Machine-learning estimates, not calculations

At the surrogate r2SCAN+rVV10 level, a film of GaAs(110) on LaSeF(10-10) shows an interfacial work of separation of 0.39 J/m².

According to surrogate r2SCAN+rVV10, P63/mcm Ti5Si3(10-10) on Fm-3m Co(110) has an interfacial work of separation of 4.74 J/m².

At the surrogate r2SCAN+rVV10 level, a film of RuP₂(101) on BiInO₃(110) shows an interfacial work of separation of 1.31 J/m².

At the surrogate r2SCAN+rVV10 level, a film of Ti₆Ge₅(110) on OsAs₂(010) (remark: this method failed a lab check: work of separation) shows an interfacial work of separation of 2.54 J/m².

At the surrogate r2SCAN+rVV10 level, F-43m GaSb(100) on Cmce Ba2PdF6(100) shows an interfacial work of separation of 0.94 J/m².

At the surrogate r2SCAN+rVV10 level, a film of Co₂MnSi(110) on CaF₂(110) (remark: this method failed a lab check: work of separation) shows an interfacial work of separation of 0.74 J/m².

According to surrogate r2SCAN+rVV10, NiAl(110) on C49-structured TiSi₂(010) (remark: this method has passed no lab check, and failed one on pairs that react) has an interfacial work of separation of 2.89 J/m².

According to surrogate r2SCAN+rVV10, a film of Rh(100) on MnPt(110) has an interfacial work of separation of 4.55 J/m².

According to surrogate r2SCAN+rVV10, a film of Au(100) on hexagonal BN(0001) (remark: this method failed a lab check: work of separation) has an interfacial work of separation of 0.5 J/m².

At the surrogate r2SCAN+rVV10 level, a film of NaF(100) on BaHBr(001) shows an interfacial work of separation of 0.25 J/m².

According to surrogate r2SCAN+rVV10, a film of ZrRu(100) on Li(110) has an interfacial work of separation of 2.63 J/m².

According to surrogate r2SCAN+rVV10, a film of ZrC(100) on LaNbO₄(010) (remark: this method failed a lab check: work of separation) has an interfacial work of separation of 0.76 J/m².

At the surrogate r2SCAN+rVV10 level, a film of GdAlO₃(001) on GeSe(001) shows an interfacial work of separation of 0.61 J/m².

According to surrogate r2SCAN+rVV10, a film of Ni₃Sn₄(100) on Hf₅Si₃(0001) has an interfacial work of separation of 3.97 J/m².

According to surrogate r2SCAN+rVV10, V(110) on WO₃(010) (remark: this method failed a lab check: a work of adhesion's change between two substrates) has an interfacial work of separation of 2.99 J/m².

At the surrogate r2SCAN+rVV10 level, Fm-3m TaN(100) on Pnma Mg2SiO4(100) (remark: this method failed a lab check: work of separation) shows an interfacial work of separation of 1.4 J/m².

According to surrogate r2SCAN+rVV10, a film of FeAl₆(001) on HfC(100) has an interfacial work of separation of 2.33 J/m².

According to surrogate r2SCAN+rVV10, a film of TaSi₂(10-10) on MgSe₂(100) (remark: this method failed a lab check: work of separation) has an interfacial work of separation of 1.87 J/m².

According to surrogate r2SCAN+rVV10, a film of CrB(021) on TmAu(100) has an interfacial work of separation of 4.18 J/m².

According to surrogate r2SCAN+rVV10, Pnma Pd3B(110) on Fm-3m ThSe(100) has an interfacial work of separation of 2.52 J/m².

At the surrogate r2SCAN+rVV10 level, a film of RuO₂(110) on TiTc(110) shows an interfacial work of separation of 4.53 J/m².

At the surrogate r2SCAN+rVV10 level, Li(110) on TaC(110) (rock salt structure) (remark: this method has passed no lab check, and failed one on pairs that react) shows an interfacial work of separation of 2.88 J/m².

According to surrogate r2SCAN+rVV10, a film of NbIr(101) on Sr₃SnO(110) has an interfacial work of separation of 1.43 J/m².

At the surrogate r2SCAN+rVV10 level, a film of K₂Se(111) on ZnSiO₃(100) shows an interfacial work of separation of 1.19 J/m².

According to surrogate r2SCAN+rVV10, P-31m CaSb2O6(10-12) on Pca21 HfO2(100) has an interfacial work of separation of 2.11 J/m².

According to surrogate r2SCAN+rVV10, a film of LuNiSb(110) on trigonal Si₃N₄(10-10) has an interfacial work of separation of 2.21 J/m².

At the surrogate r2SCAN+rVV10 level, a film of SrNbO₃(100) on Rh₂P(110) shows an interfacial work of separation of 2.95 J/m².

At the surrogate r2SCAN+rVV10 level, Pnma LaYO3(001) on F-43m CdSe(110) shows an interfacial work of separation of 1.14 J/m².

At the surrogate r2SCAN+rVV10 level, a film of Ta(100) on Co₂FeAl(111) shows an interfacial work of separation of 5.47 J/m².

At the surrogate r2SCAN+rVV10 level, a film of CoGe₂(111) on YIr₂(100) shows an interfacial work of separation of 3.46 J/m².

According to surrogate r2SCAN+rVV10, a film of PdCoO₂(0001) on RuAl(111) has an interfacial work of separation of 4.97 J/m².

According to surrogate r2SCAN+rVV10, a film of Ge(111) on LiF(100) has an interfacial work of separation of 0.3 J/m².